A fitted model's guesses for real and hypothetical materials (not simulated directly):

ML-r2SCAN+rVV10 predicts that a titanium(0001) coating on strontium fluoride (111) (fluorite structure) (remark: this method failed a lab check) has a work of separation of 0.85 J/m².